Surrogate-model predictions

diamond cubic Si (space group Fd-3m), complex of I on the Si site and interstitial Ni | surrogate HSE06 | E_B (neutral) 0.23 eV
c-In2O3, one Ca atom in place of a host In atom directly beside Zr substituting for In | ML-predicted HSE06 | binding energy (positive if they attract) (Fermi level at mid-gap) 0.54 eV
diamond-cubic Ge (space group Fd-3m), Si_Ge-Zn_Ge complex | surrogate HSE06 | binding energy for all-neutral constituents -0.05 eV
zinc-blende InP, Cu_In-Ge_In complex | ML-HSE06 | binding energy at E_F = mid-gap 0.57 eV
2H-MoS2 (space group P63/mmc), In_Mo-Se_S pair | ML-predicted HSE06 | binding energy (positive if they attract) (between neutral defects) -0.03 eV
zinc-blende SiC, S atom occupying a C site paired with a Ta atom occupying a Si site | ML-predicted HSE06 | binding energy (positive if they attract) (S_C(+2) + Ta_Si(+1) + 2 e⁻ → S_C–Ta_Si(+1)) -0.04 eV
CaF2 (space group Fm-3m), Cu on Ca's site next to Na on Ca's site | ML-estimated HSE06 | binding energy (positive if they attract) (between neutral defects) 1.04 eV
anatase TiO2 (space group I41/amd), empty Ti lattice site and Ba on the Ti sublattice side by side | surrogate HSE06 | association energy for Ba_Ti(0) + v_Ti(0) → Ba_Ti–v_Ti(0) 1.86 eV
alpha-SnO (space group P4/nmm), complex of titanium on the tin site and interstitial hydrogen | ML-estimated HSE06 | neutral binding energy 0.13 eV
zinc-blende SiGe, Sb on Si's site next to interstitial H, an ordered alloy | surrogate HSE06 | binding energy for E_F pinned at the conduction band's bottom 0.55 eV
wurtzite AlN (space group P63mc), Cl on N's site next to a vacancy of N | ML-HSE06 | binding energy with pair and constituents neutral 2.34 eV
θ-Al2O3, Ga on Al's site next to Y on Al's site | surrogate HSE06 | binding energy (Fermi level at the conduction band's bottom) 0.01 eV